# Machine-learning estimates for real and hypothetical materials (not calculations)

* CdSnP2 [I-42d], neutral Vac_Cd center, cadmium-rich environment: ML-DFT (r2SCAN) E_f 3.00 eV
* K2Ti2SiMoO9 [P-1], neutral O vacancy, O-rich: ML-r2SCAN+U E_f 5.19 eV